Machine-learning estimates, not calculations

{"compound": "beta-Ga2O3", "space_group": "C2/m", "system": "W on Ga's site next to interstitial Mn", "method": "estimated HSE06", "remark": "shallow levels aren't counted", "(3+/4+) defect level above the top of the valence band [eV]": 1.87}
{"compound": "silicon carbide (SiC)", "space_group": "F-43m, No. 216", "system": "silicon-vacancy-assisted migration of silicon-site strontium, 3C, q=+2", "method": "ML-estimated r²SCAN", "migration barrier [eV]": 5.45}
{"compound": "indium(III) phosphide (InP)", "system": "diffusion of interstitial potassium, q=+1", "method": "ML-r²SCAN", "migration barrier [eV]": 1.16}
{"compound": "α-aluminum oxide", "system": "(Te(O) + H(i)) complex", "method": "ML-estimated HSE06", "binding energy Eb (positive if bound) for Te(O)^{0} + H(i)^{+} → (Te(O)–H(i))^{+} [eV]": 0.72}
{"compound": "hafnia (HfO2)", "space_group": "Pca2_1, No. 29", "system": "(La(Hf) + S(O)) complex", "method": "ML-estimated HSE06", "remark": "shallow levels aren't counted", "(-/+) defect level above the top of the valence band [eV]": 2.27}
{"compound": "wurtzite beryllia", "space_group": "P6_3mc, No. 186", "system": "(Y(Be) + V(Be)) complex", "method": "estimated HSE06", "binding energy Eb (positive if bound) for Y(Be)^{-} + V(Be)^{2-} → (Y(Be)–V(Be))^{3-} [eV]": 0.08}
{"compound": "carbon (C)", "space_group": "Fd-3m, No. 227", "system": "(Mo(C) + V(C)) complex", "method": "ML-predicted HSE06", "binding energy Eb (positive if bound) for Mo(C)^{0} + V(C)^{-} → (Mo(C)–V(C))^{-} [eV]": 10.36}
{"compound": "baddeleyite (zirconium dioxide)", "system": "(Ba(Zr) + Fe(Zr)) complex", "method": "surrogate HSE06", "remark": "shallow levels aren't counted", "(3-/2-) defect level below the bottom of the conduction band [eV]": 3.01}
{"compound": "ordered Hf0.5Zr0.5O2", "space_group": "Pc, No. 7", "system": "(Fe(Hf) + S(O)) complex, ordered alloy structure", "method": "estimated HSE06", "binding energy Eb (positive if bound) for Fe(Hf)^{3-} + S(O)^{0} → (Fe(Hf)–S(O))^{3-} [eV]": 0.9}
{"compound": "diamond-cubic Ge", "space_group": "Fd-3m", "system": "vacancy of Ge next to interstitial Ni", "method": "estimated HSE06", "binding energy Eb (positive if bound) for V(Ge)^{0} + Ni(i)^{0} → (V(Ge)–Ni(i))^{0} [eV]": 1.31}
{"compound": "zinc-blende ZnSe", "space_group": "F-43m", "system": "Al on Zn's site next to Ge on Zn's site", "method": "ML-predicted HSE06", "binding energy Eb (positive if bound) for Al(Zn)^{+} + Ge(Zn)^{0} → (Al(Zn)–Ge(Zn))^{+} [eV]": 0.2}
{"compound": "hexagonal lanthana", "space_group": "P-3m1, No. 164", "system": "(F(O) + Ga(La)) complex", "method": "ML-predicted HSE06", "binding energy Eb (positive if bound) for neutral defects [eV]": 0.73}
{"compound": "HfSiO4", "space_group": "I41/amd", "system": "N on O's site next to Re on Si's site", "method": "ML-HSE06", "remark": "shallow levels aren't counted", "(3+/4+) defect level above the top of the valence band [eV]": 0.38}
{"compound": "SiO2", "space_group": "P3221", "system": "Re migration by the interstitial mechanism, α-quartz, charge 0", "method": "surrogate HSE06", "migration barrier [eV]": 1.02}
{"compound": "cassiterite (stannic oxide)", "system": "(In(Sn) + P(O)) complex", "method": "estimated HSE06", "remark": "shallow levels aren't counted", "(-/0) defect level above the top of the valence band [eV]": 2.38}
{"compound": "cubic yttria", "space_group": "Ia-3, No. 206", "system": "(W(Y) + Zr(Y)) complex", "method": "ML-predicted HSE06", "binding energy Eb (positive if bound) for W(Y)^{+} + Zr(Y)^{+} → (W(Y)–Zr(Y))^{2+} [eV]": -0.01}